film of tetragonal NbP(001) on cubic Ge(100) by ML-r2SCAN+rVV10 with HSE06 band edges (remark: this method failed a lab check) => n-type Schottky barrier height 0.68 eV